Estimates, from a fitted model

# ML-estimated index of refraction; ML-estimated fundamental gap [eV]; ML-estimated bulk modulus K [GPa]; ML-estimated static relative permittivity
Mg2CuP2O8: 1.7, 3.30, 78, 6.3
MoSrF6: 1.5, 2.36, 27, 6.2
Pb0.552Cd0.273Eu0.0175Sr0.1575F2: 1.7, 5.56, 65, 18
Ba0.9Zn0.1SO4: 1.6, 7.59, 54, 10
phosphorus pentachloride (PCl5) [P63/mmc, #194]: 1.8, 3.60, 7.4, 4.3
BaNaF3: 1.5, 10.09, 55, 11
CaH2ICO3: 1.8, 4.00, 33, 7.6
Al4Mg3Sr4Si6O25: 1.7, 7.30, 130, 9